Y2SiO5(001) (X2 oxyorthosilicate structure)/Ca(111) interface
functional: ML-r2SCAN+rVV10 with HSE06 band edges
n-SBH: 1.7 eV

ReGeF6 (R-3), (10-11) surface, from the bulk band edges
functional: ML-r2SCAN+U
ionization potential: 6.9 eV

Fm-3m GeTe(110) on Pm-3m SrTiO3(110), fit 2
functional: ML-r2SCAN+rVV10 with HSE06 band edges
valence band offset (GeTe relative to SrTiO3): 3.2 eV

LiBa3Pd (#2), neutral Ba vacancy defect (Vac_{Ba}), in the barium-rich limit
functional: ML-DFT (r2SCAN)
ΔE_f: 1.2 eV

ordered Ba2PrNd3Zn2Te2.5S7.5 (#14)
functional: ML-DFT (r2SCAN)
remark: 4f levels left out
predicted electronic band gap: 1.2 eV

amorphous SiO2/HfO2 interface modified by an oxide layer of 50 at.% P and 50 at.% Ho on a cation basis
functional: ML-DFT (r2SCAN)
remark: a learned potential made the glass; this method failed a lab check; the HfO2 is largely crystalline
ΔV_T: -0.31 V

Ba3In2O6 (#139), K replacing Ba (K_{Ba})
functional: ML-DD-RSH-CAM
remark: further charges may be stable
E(+/0) - E_VBM: 0.6 eV

In0.375Al0.625As0.625P0.375/InP on GaAs(001)
functional: ML-HSE06 + SOC
remark: this method failed a lab check
conduction band offset (InP relative to In0.375Al0.625As0.625P0.375): -0.4 eV